Estimates for ideal, clean interfaces

| Crystal | Functional | Separation work [J/m^2] |
|---|---|---|
| Ti3InN(111) grown on PaN(100) | ML-estimated r²SCAN+rVV10 | 2.6 |